{"formula": "Zn2Sr(0001) surface", "sg": "P63/mmc", "xc": "ML-r²SCAN", "surface energy [J/m2]": 0.64}
{"formula": "AlGaNa2S4(112) surface", "sg": "I-4", "xc": "ML-r²SCAN", "surface energy [J/m2]": 0.56}
{"formula": "Y4P3Se(110) surface", "sg": "I4/mmm", "xc": "ML-r²SCAN", "surface energy [J/m2]": 0.86}
{"formula": "PuAg2K2S4(021) surface", "sg": "C2/m", "xc": "ML-r²SCAN", "surface energy [J/m2]": 0.39}